A fitted model's guesses for materials that may not exist (not first-principles results)

compound & space group & system & functional & remark & result \\
\hline
a-Se-Sn (11 at.% Sn, balance Se) & - & - & ML-r²SCAN+rVV10 & a learned potential made the glass & E$_{form}$ -0.02 eV per atom \\
Y2VCo16 & R3m & - & ML-r2SCAN & - & modulus of rigidity (G) 65 GPa \\
intermetallic Sc$_{3}$La$_{2}$In$_{2}$ & Cmmm, No. 65 & - & ML-r2SCAN & - & predicted band gap 0.00 eV \\
ZnRhS$_{2}$O$_{8}$ & C2/m, No. 12 & - & ML-r2SCAN & - & predicted band gap 1.17 eV \\
HfSe$_{2}$O$_{8}$ & P4$_{2}$2$_{1}$2, No. 94 & Lu substitutional on Hf & ML-r²SCAN+rVV10 with HSE06 band edges & further charges may be stable & E(0/-) - E$_{VBM}$ 1.52 eV \\
Ca$_{3}$Sn$_{3}$As$_{4}$Ge$_{2}$ & P1, No. 1 & - & ML-HSE06 & - & high-frequency relative permittivity 13.3 \\
Ti$_{2}$Ga/InGaP$_{2}$(110) interface & - & - & ML-r²SCAN with HSE06 band edges & this method failed a lab check & Schottky barrier to the conduction band 0.72 eV \\
Au$_{3}$PtIn$_{2}$ScLa (0001) surface & P$\bar{3}$m1, No. 164 & - & ML-r²SCAN+rVV10 & - & electron work function 3.42 eV \\